Estimates for ideal, clean interfaces

ML-estimated r²SCAN+rVV10 run on ScSb(100) (Fm-3m) on top of HgCdO₂(11-1) (C2/m) (remark: this method failed a lab check: work of separation) finished: W_sep = 1.68 J/m^2